{"formula": "CaWSbO6", "sg": "No. 11", "xc": "ML-r²SCAN+U, with HSE06's ε∞", "static dielectric constant ε0": 24.4}
{"formula": "monoclinic niobium diarsenide (20-1)/cubic copper niobium selenide (100) stack", "xc": "ML-r²SCAN+rVV10 with HSE06 band edges", "remark": "this method failed a lab check", "n-type barrier height [eV]": 1.19}